Approximate values from a learned model for real and hypothetical materials (not calculations)

compound & symmetry & functional & total infrared intensity [km/mol] \\
\hline
GeCrO$_{3}$ & P4mm & ML-r2SCAN+U and HSE06 & 3925 \\
Hf2Zn2Ge2Te9Se & C2 & ML-r2SCAN+rVV10 and r2SCAN & 2009 \\
LaNiTeO₆ & C2, monoclinic & ML-r2SCAN+U and HSE06 & 6538 \\
AgBi(GeO3)2 & C2/c & ML-r²SCAN & 7455 \\
TlLi$_{2}$RbO$_{3}$ & Pmmn & ML-r²SCAN & 3472 \\
BeSi4O9 & Aem2 & ML-PBEsol+U & 11929 \\
AgBSi$_{3}$O$_{8}$ & P$\bar{1}$ & ML-r²SCAN & 10776 \\
TiPdPt2O6 & Cmmm & ML-r2SCAN+U and HSE06 & 7261 \\